Estimated by a model fitted to DFT

When P-6m2 MoC(10-10) on P6/mmm NbB2(10-11) is calculated with ML-predicted r2SCAN+rVV10, the work of separation W$_{sep}$ is 3.89 J/m^2.
We ran ML-predicted r2SCAN+rVV10 on tetragonal TaTe$_4$(100)/tetragonal Bi$_2$MgO$_6$(100) (remark: this method failed a lab check: work of separation) and found that its work of separation W$_{sep}$ is 1.17 J/m^2.
We ran ML-predicted r2SCAN+rVV10 on hexagonal Er(10-10)/monoclinic Ta$_2$O$_5$(100) (remark: this method failed a lab check: work of separation) and found that its work of separation W$_{sep}$ is 2.71 J/m^2.
When cubic Fe(111)/cubic HfMo$_2$(111) is calculated with ML-predicted r2SCAN+rVV10, the work of separation W$_{sep}$ is 4.53 J/m^2.
When P21/c MoO2(100) on P63/mmc InGaO3(0001) is calculated with ML-predicted r2SCAN+rVV10 (remark: this method failed a lab check: work of separation), the work of separation W$_{sep}$ is 1.81 J/m^2.
We ran ML-predicted r2SCAN+rVV10 on rhombohedral Ni$_3$S$_2$(10-11)/monoclinic Bi$_2$In$_4$S$_9$(100) (remark: this method failed a lab check: work of separation) and found that its work of separation W$_{sep}$ is 0.6 J/m^2.
We ran ML-predicted r2SCAN+rVV10 on hexagonal ZrTe(11-20)/orthorhombic AuSn$_4$(001) and found that its work of separation W$_{sep}$ is 1.23 J/m^2.
When Im-3m W(100) on I4/mcm CoSn2(101) is calculated with ML-predicted r2SCAN+rVV10, the work of separation W$_{sep}$ is 3.66 J/m^2.
When the rock salt-structured SrO(001)–CuPd(110) interface is calculated with ML-predicted r2SCAN+rVV10 (remark: this method failed a lab check: a work of adhesion's change between two substrates), the work of separation W$_{sep}$ is 1.12 J/m^2.
When Pm-3n Mo3Ga(100) on P4132 Mo3Al2C(100) is calculated with ML-predicted r2SCAN+rVV10, the work of separation W$_{sep}$ is 5.05 J/m^2.
We ran ML-predicted r2SCAN+rVV10 on tetragonal Cu$_2$ZnSiTe$_4$(001)/tetragonal LaOF(100) and found that its work of separation W$_{sep}$ is 0.8 J/m^2.
We ran ML-predicted r2SCAN+rVV10 on cubic NiMnSb(111)/cubic Mo$_3$Ga(100) and found that its work of separation W$_{sep}$ is 3.82 J/m^2.
We ran ML-predicted r2SCAN+rVV10 on cubic Al(100)/cubic TiRe(100) and found that its work of separation W$_{sep}$ is 5.12 J/m^2.
We ran ML-predicted r2SCAN+rVV10 on cubic BP(100)/cubic CdTe(100) and found that its work of separation W$_{sep}$ is 1.58 J/m^2.
When cubic SrMnO$_3$(100)/tetragonal ZnAl$_2$Se$_4$(100) is calculated with ML-predicted r2SCAN+rVV10, the work of separation W$_{sep}$ is 0.68 J/m^2.
We ran ML-predicted r2SCAN+rVV10 on TiSi$_2$(111) (Fddd)/orthorhombic Ba$_2$ZnAs$_2$(010) (remark: this method failed a lab check: work of separation) and found that its work of separation W$_{sep}$ is 0.89 J/m^2.
We ran ML-predicted r2SCAN+rVV10 on cubic Mo(110)/cubic PtAl(111) and found that its work of separation W$_{sep}$ is 4.11 J/m^2.
We ran ML-predicted r2SCAN+rVV10 on cubic Th(110)/orthorhombic Fe$_3$Al$_2$Si$_4$(010) and found that its work of separation W$_{sep}$ is 3.38 J/m^2.
When tetragonal Cr$_5$B$_3$(001)/monoclinic LaTaO$_4$(011) is calculated with ML-predicted r2SCAN+rVV10 (remark: this method failed a lab check: work of separation), the work of separation W$_{sep}$ is 1.78 J/m^2.
We ran ML-predicted r2SCAN+rVV10 on tetragonal NbGa$_3$(001)/monoclinic NdSe$_2$(100) (remark: this method failed a lab check: work of separation) and found that its work of separation W$_{sep}$ is 1.3 J/m^2.
We ran ML-predicted r2SCAN+rVV10 on orthorhombic Ag$_3$PSe$_4$(010)/tetragonal Ca$_4$P$_2$O(101) and found that its work of separation W$_{sep}$ is 1.07 J/m^2.
We ran ML-predicted r2SCAN+rVV10 on Al(111) on YAlO3(001) (orthorhombic perovskite structure) (remark: this method failed a lab check: a work of adhesion's change between two substrates) and found that its work of separation W$_{sep}$ is 1.27 J/m^2.
When cubic ZrMo$_2$(100)/triclinic HfZrO$_4$(001) [baddeleyite (001)] is calculated with ML-predicted r2SCAN+rVV10 (remark: this method failed a lab check: work of separation), the work of separation W$_{sep}$ is 2.7 J/m^2.
When Fm-3m YSb(100) on Pm-3m SmRh(100) is calculated with ML-predicted r2SCAN+rVV10, the work of separation W$_{sep}$ is 2.35 J/m^2.
We ran ML-predicted r2SCAN+rVV10 on hexagonal Er(10-10)/cubic VIr$_3$(111) and found that its work of separation W$_{sep}$ is 4.25 J/m^2.
When cubic CsPbCl$_3$(110)/cubic La$_2$O$_3$(110) is calculated with ML-predicted r2SCAN+rVV10, the work of separation W$_{sep}$ is 0.71 J/m^2.
We ran ML-predicted r2SCAN+rVV10 on P213 PdGa(100) on I4/mmm Ba2HfS4(001) (remark: this method failed a lab check: work of separation) and found that its work of separation W$_{sep}$ is 1.16 J/m^2.
We ran ML-predicted r2SCAN+rVV10 on rhombohedral Ti$_8$C$_5$(01-15)/hexagonal Hf$_2$S(0001) and found that its work of separation W$_{sep}$ is 3.51 J/m^2.
We ran ML-predicted r2SCAN+rVV10 on W(111) (Pm-3n)/cubic YNi$_2$(100) and found that its work of separation W$_{sep}$ is 4.39 J/m^2.
We ran ML-predicted r2SCAN+rVV10 on hexagonal ZrTe(10-10)/tetragonal LaOF(001) (remark: this method failed a lab check: work of separation) and found that its work of separation W$_{sep}$ is 0.53 J/m^2.
We ran ML-predicted r2SCAN+rVV10 on hexagonal Ho(10-10)/tetragonal CaGeN$_2$(110) (remark: this method failed a lab check: work of separation) and found that its work of separation W$_{sep}$ is 2.7 J/m^2.
We ran ML-predicted r2SCAN+rVV10 on hexagonal Ti$_2$AlC(0001)/orthorhombic ScGe$_2$(021) and found that its work of separation W$_{sep}$ is 3.81 J/m^2.